Surrogate-model predictions

Calculations on Pnma Cr3C(001) on Fm-3m Au(111) with estimated r²SCAN+rVV10 yield a work per unit area to separate the interface into two free surfaces of 3.81 J/m2.

Calculations on fcc Pt (111) on top of orthorhombic IrSi (010) with estimated r²SCAN+rVV10 yield a work per unit area to separate the interface into two free surfaces of 4.02 J/m2.

With estimated r²SCAN+rVV10, we obtain for Pnma PdGe(111) on P-62m Pt2Ge(10-10) a work per unit area to separate the interface into two free surfaces of 2.84 J/m2.

With estimated r²SCAN+rVV10, we obtain for Ama2 Sr2SnS4(100) on F-43m AlAs(110) a work per unit area to separate the interface into two free surfaces of 0.82 J/m2.

Calculations on monoclinic HfZrO₄ (001) [ferroelectric hafnia (100)] on top of cubic Lu₂Ti₂O₇ (100) with estimated r²SCAN+rVV10 yield a work per unit area to separate the interface into two free surfaces of 2.22 J/m2.

With estimated r²SCAN+rVV10, we obtain for tetragonal CuAl₂ (110) on top of fcc Rh (111) a work per unit area to separate the interface into two free surfaces of 4.77 J/m2.

Calculations on P63/mmc VP(10-10) on P4132 Nb3Al2C(100) with estimated r²SCAN+rVV10 yield a work per unit area to separate the interface into two free surfaces of 3.17 J/m2.

Calculations on Fm-3m Ir2P(100) on Fm-3m Ca(100) with estimated r²SCAN+rVV10 yield a work per unit area to separate the interface into two free surfaces of 3.25 J/m2.

With estimated r²SCAN+rVV10, we obtain for fcc Pt (110) on top of bcc Na (111) a work per unit area to separate the interface into two free surfaces of 2.6 J/m2.

Calculations on orthorhombic BaPd (010) on top of fcc Pt (111) with estimated r²SCAN+rVV10 yield a work per unit area to separate the interface into two free surfaces of 2.38 J/m2.

With estimated r²SCAN+rVV10, we obtain for trigonal SrMg₂N₂ (0001) on top of β-BeO₂H₂ (001) a work per unit area to separate the interface into two free surfaces of 0.61 J/m2.

With estimated r²SCAN+rVV10, we obtain for orthorhombic Ag₂SO₄ (001) on top of rhombohedral CaCO₃ (0001) a work per unit area to separate the interface into two free surfaces of 0.94 J/m2.

Calculations on rock-salt HgPo (110) on top of cubic InAs (100) with estimated r²SCAN+rVV10 (remark: this method failed a lab check: work of separation) yield a work per unit area to separate the interface into two free surfaces of 1.39 J/m2.

Calculations on Pm-3n W(100) on P2/c InNbO4(110) with estimated r²SCAN+rVV10 (remark: this method failed a lab check: work of separation) yield a work per unit area to separate the interface into two free surfaces of 3 J/m2.

Calculations on Pm-3m SrHg(110) on P63/mmc Nb2GaC(0001) with estimated r²SCAN+rVV10 yield a work per unit area to separate the interface into two free surfaces of 2.4 J/m2.

Calculations on hexagonal AuSn (0001) on top of cubic LaMg₂ (111) with estimated r²SCAN+rVV10 yield a work per unit area to separate the interface into two free surfaces of 3.04 J/m2.